{"compound": "As₂Te₃", "space_group": "C2/m", "system": "sulfur on the arsenic site", "method": "ML-HSE", "remark": "further charges may be stable", "donor level (+/0) above Ev [eV]": 0.41}
{"compound": "I4/m Hf₅Te₄(110)/Fm3̄m KBr(100)", "method": "ML-r2SCAN+rVV10 with HSE06 band edges", "remark": "this method failed a lab check", "electron injection barrier [eV]": 1.41}
{"compound": "Cu6SnWS8", "space_group": "F-43m", "system": "Ca on Cu's site, in the growth that favours it most", "method": "ML-r2SCAN with HSE06 band edges", "remark": "further charges may be stable", "ΔHf (EF = E_VBM + Eg/2) [eV]": 1.44}
{"compound": "Al₂MoO₁₀Os₂", "space_group": "Pnma", "method": "ML-r²SCAN", "hole mass [m0]": 2.72}
{"compound": "Fe₂BaAs₂", "space_group": "I4/mmm", "method": "ML-GGA-PBEsol", "room-temperature resistivity [μΩ-cm]": 72}
{"compound": "Ge₀.₄₀₆₂₅Si₀.₅₉₃₇₅/Ga₀.₂₁₈₇₅Sn₀.₇₈₁₂₅ on a (001) Si substrate", "method": "ML-HSE06 + spin-orbit coupling", "remark": "this method failed a lab check", "conduction band lineup (Sn₀.₇₈₁₂₅Ga₀.₂₁₈₇₅ measured from Si₀.₅₉₃₇₅Ge₀.₄₀₆₂₅) [eV]": 0.00}
{"compound": "HfZr3Bi2P2", "space_group": "P3m1", "system": "(0001) surface", "method": "an ML model of the study of adsorption in HSE06 (starting from r2SCAN's structures)", "chlorine adsorption energy calculated with the HSE06 hybrid functional [eV]": -2.77}
{"compound": "NdTa7Nb5P2Ru2", "space_group": "Pmm2", "method": "ML-r²SCAN", "remark": "4f levels left out", "estimated energy gap [eV]": 0.00}